Estimates for ideal, clean interfaces

TmAu(100) on top of cubic HfO₂(110) by surrogate r²SCAN+rVV10 (remark: this method failed a lab check: work of separation) → ideal work of separation 2.35 J/m^2
SiO₂(001) (P4₁2₁2) on top of Sr₃GeO(010) by surrogate r²SCAN+rVV10 → ideal work of separation 2.99 J/m^2
KTaO₃(110) on top of Cu₃NbSe₄(110) by surrogate r²SCAN+rVV10 → ideal work of separation 0.93 J/m^2
Cu₃Al(100) on top of Ti₂AlN(0001) by surrogate r²SCAN+rVV10 → ideal work of separation 4.3 J/m^2
TaB(010) on top of BaS₃(101) by surrogate r²SCAN+rVV10 (remark: this method failed a lab check: work of separation) → ideal work of separation 3.09 J/m^2
Ho(0001) on top of Hf₃AlN(021) by surrogate r²SCAN+rVV10 → ideal work of separation 3.2 J/m^2
ScB₁₂(111) on top of CaPtF₆(112̄0) by surrogate r²SCAN+rVV10 (remark: this method failed a lab check: work of separation) → ideal work of separation 2.5 J/m^2
Rh₂P(110) on top of cubic La(100) by surrogate r²SCAN+rVV10 → ideal work of separation 3.3 J/m^2
Co₂FeSi(111) on top of Ir₂P(111) by surrogate r²SCAN+rVV10 → ideal work of separation 5.48 J/m^2
Bi(011̄2) on top of LaZn₅(101̄0) by surrogate r²SCAN+rVV10 → ideal work of separation 1.69 J/m^2
V₂C(110) on top of Au(100) by surrogate r²SCAN+rVV10 → ideal work of separation 4.17 J/m^2
Ru₂B₃(101̄2) on top of NaInS₂(101̄4) by surrogate r²SCAN+rVV10 (remark: this method failed a lab check: work of separation) → ideal work of separation 1.29 J/m^2
HfRu(111) on top of NiTe₂(0001) by surrogate r²SCAN+rVV10 → ideal work of separation 2.62 J/m^2
Pn-3m Ag2O(110) on Pmc21 ScAlN2(110) [wurtzite (10-10)] by surrogate r²SCAN+rVV10 → ideal work of separation 1.96 J/m^2
Au(111) on top of CuAl₂(101) by surrogate r²SCAN+rVV10 → ideal work of separation 2.7 J/m^2
PtSn(101̄0) on top of BaCu₂Se₂(100) by surrogate r²SCAN+rVV10 (remark: this method failed a lab check: work of separation) → ideal work of separation 1.46 J/m^2